K₄EuP₂S₈ (Ibam), missing S atom by ML-r²SCAN+rVV10 with HSE06 band edges (remark: further charges may be stable) → ε(+1/0) − E_v 0.44 eV
Zn5SeS4 (I-4m2), Al on Zn's site by ML-r²SCAN with HSE06 band edges (remark: further charges may be stable) → ε(+1/0) − E_v 3.04 eV
MgF2 (P42/mnm), O on F's site by ML-HSE06 (remark: further charges may be stable) → ε(+1/0) − E_v 1.31 eV
Zn₄BeO₅ (Cmc2₁), missing O atom by ML-HSE06 (remark: further charges may be stable) → ε(+1/0) − E_v 2.08 eV
Sr₂Zn₃F₁₀ (C2/m), F interstitial by ML-r²SCAN with HSE06 band edges (remark: further charges may be stable) → ε(+1/0) − E_v 0.61 eV
germanium monoselenide (R3̄m), I on the Se site by ML-r²SCAN+rVV10 with HSE06 band edges (remark: further charges may be stable) → ε(+1/0) − E_v 0.41 eV
In₇AlP₈ (F4̄3m), Lu on the In site by ML-r²SCAN+rVV10 with HSE06 band edges (remark: further charges may be stable) → ε(+1/0) − E_v 0.01 eV
H₃₁C₂₁S₂N₃ (P3), missing N atom by ML-DD-RSH-CAM (remark: further charges may be stable) → ε(+1/0) − E_v 1.50 eV
ZnBeSi₂N₄ (I4̄), Ga on the Be site by ML-HSE06 (remark: further charges may be stable) → ε(+1/0) − E_v 4.74 eV
calcium metavanadate (P1̄), vanadium antisite on the Ca site by ML-r²SCAN with HSE06 band edges (remark: further charges may be stable) → ε(+1/0) − E_v 3.11 eV
Y₄BeZnSe₈ (C2/m), F on the Se site by ML-r²SCAN+rVV10 with HSE06 band edges (remark: further charges may be stable) → ε(+1/0) − E_v 1.83 eV
BaThAs2 (R-3m), Ga on As's site by ML-DD-RSH-CAM (remark: further charges may be stable) → ε(+1/0) − E_v 0.34 eV
germania (P4₂/mnm), H in an interstitial position by ML-HSE06 (remark: further charges may be stable) → ε(+1/0) − E_v 3.75 eV
NdMoO₄Br (P1̄), Se on the Br site by ML-r²SCAN with HSE06 band edges (remark: further charges may be stable; 4f levels left out) → ε(+1/0) − E_v 1.49 eV
ScPtSb (F4̄3m), Nb on the Sb site by ML-r²SCAN with HSE06 band edges (remark: further charges may be stable) → ε(+1/0) − E_v 0.01 eV
gallium vanadate (Cmcm), Cl on the O site by ML-HSE06 (remark: further charges may be stable) → ε(+1/0) − E_v 2.69 eV
LaYTiO₅ (Pnma), missing O atom by ML-r²SCAN with HSE06 band edges (remark: further charges may be stable) → ε(+1/0) − E_v 4.11 eV
Ga₄GeO₈ (C2/m), F on the O site by ML-HSE06 (remark: further charges may be stable) → ε(+1/0) − E_v 4.25 eV
hafnium disulphide (P6₃/mmc), Nb on the Hf site by ML-HSE06 (remark: further charges may be stable) → ε(+1/0) − E_v 0.97 eV
Cu₂ZnSiTe₄ (I4̄2m), Co on the Zn site by ML-r²SCAN+rVV10 with HSE06 band edges (remark: further charges may be stable) → ε(+1/0) − E_v 0.01 eV
SrH₂Te₂O₈ (P2₁/c), missing Te atom by ML-HSE06 (remark: further charges may be stable) → ε(+1/0) − E_v 1.91 eV
ScWN3 (P21/m), Zr on Sc's site by ML-r²SCAN with HSE06 band edges (remark: further charges may be stable) → ε(+1/0) − E_v 2.34 eV
RuMo₂Se₄ (P1̄), Au on the Se site by ML-DD-RSH-CAM (remark: further charges may be stable) → ε(+1/0) − E_v 0.22 eV
RuPS (P2₁/c), H in an interstitial position by ML-DD-RSH-CAM (remark: further charges may be stable) → ε(+1/0) − E_v 0.78 eV
BeCl2 (Ibam), Ag on Be's site by ML-r²SCAN+rVV10 with HSE06 band edges (remark: further charges may be stable) → ε(+1/0) − E_v 1.00 eV
strontium sulphide (Fm3̄m), Fe on the Sr site by ML-HSE06 (remark: further charges may be stable) → ε(+1/0) − E_v 0.86 eV
Cu₂InAlTe₄ (I4̄), Ga on the Al site by ML-r²SCAN+rVV10 with HSE06 band edges (remark: further charges may be stable) → ε(+1/0) − E_v 0.01 eV
SrZn₂N₂ (P3̄m1), Al on the Zn site by ML-DD-RSH-CAM (remark: further charges may be stable) → ε(+1/0) − E_v 1.91 eV
Zn₄P₆N₁₂S (I4̄3m), Cl on the S site by ML-HSE06 (remark: further charges may be stable) → ε(+1/0) − E_v 4.30 eV
BiTaO4 (Pnna), V on Ta's site by ML-r²SCAN with HSE06 band edges (remark: further charges may be stable) → ε(+1/0) − E_v 1.05 eV
Ag₂BeGeSe₄ (I4̄), Sr on the Ag site by ML-r²SCAN with HSE06 band edges (remark: further charges may be stable) → ε(+1/0) − E_v 1.64 eV